Values estimated by a neural network for known or invented materials (not calculations).

Formula  Space group  Method  Remark  Result
non-crystalline (HfO$_2$)$_{0.969}$(La$_2$O$_3$)$_{0.031}$  -  ML-r2SCAN+rVV10  a learned potential made the glass  formation energy -3.75 eV/atom
Ta$_5$Ga$_2$Sn  Fmmm, no. 69  ML-r2SCAN  -  shear modulus 96 GPa